Machine-learning estimates, not calculations

Crystal & Symmetry & System & Functional & Result \\
\hline
wurtzite GaN & - & vacancy of Ga next to interstitial N & ML-predicted HSE06 & neutral complex dissociation energy 4.8 eV \\
monoclinic HfO2 & - & Na_i defect with the Ti_Hf substitutional defect as its nearest neighbour & surrogate HSE06 & binding energy with pair and constituents neutral 2.52 eV \\
diamond cubic Si & - & Ti in place of one Si atom next to an extra, interstitial Fe atom & ML-HSE06 & neutral-state association energy 0.26 eV \\
alpha-Al2O3 & R-3c & S on O's site next to Zr on Al's site & ML-estimated HSE06 & charge-neutral pair binding energy 0.31 eV \\
alpha-quartz SiO2 & P3221 & nearest-neighbour pair of a single Cu interstitial and Na occupying one Si site & ML-HSE06 & complex binding energy for total charge +3 0.58 eV \\
3C-SiC & - & Mg at a site normally held by C and one Al atom in place of a host Si atom on neighbouring sites & estimated HSE06 & binding energy of the complex formed via Al_Si(-1) + Mg_C(-1) → Al_Si–Mg_C(-2) -0.2 eV \\
HfZrO4 & Pc & Al on Hf's site next to W on Hf's site, an ordered alloy & surrogate HSE06 & charge-conserving binding energy for Al_Hf(-1) + W_Hf(-4) → Al_Hf–W_Hf(-5) -0.2 eV \\
wurtzite AlN & - & single S atom replacing N adjacent to substitutional Ga on the N site & ML-estimated HSE06 & energy lowering upon pairing, Ga_N(+1) + S_N(+1) → Ga_N–S_N(+2) -0.12 eV \\
bixbyite In2O3 & Ia-3 & nearest-neighbour pair of Sr substituting for In and interstitial O & estimated HSE06 & pair binding energy (Sr_In(-1) + O_i(+2) → Sr_In–O_i(+1)) 1.54 eV \\
InGaZnO4 & P2/m & Si at a site normally held by Ga and a single O vacancy on neighbouring sites, an ordered alloy & surrogate HSE06 & binding energy (positive if they attract) (Si_Ga(+1) + v_O(+2) → Si_Ga–v_O(+3)) -0.58 eV \\
β-Ga2O3 & - & C-on-Ga substitution adjacent to O at an interstitial site & ML-HSE06 & binding energy (Fermi level at mid-gap) 1.15 eV \\
monoclinic ZrO2 & - & Nb_Zr-N_i pair & ML-predicted HSE06 & energy released by the reaction Nb_Zr(+1) + N_i(-1) → Nb_Zr–N_i(0) 0.56 eV \\